# Approximate values from a learned model for materials that may not exist (not first-principles results)

AgScTe2 (C2/m, monoclinic) by ML-r²SCAN+rVV10 -> mean sound speed 1.98 km/s
TeP2 (P21/c) by ML-r²SCAN+rVV10 -> mean sound speed 2.18 km/s
Ni2ZnSi2 (P-3m1, trigonal) by ML-DFT (r2SCAN) -> mean sound speed 3.95 km/s
Cu2MgGeSeS3 (Cm) by ML-DFT (r2SCAN) -> mean sound speed 3.00 km/s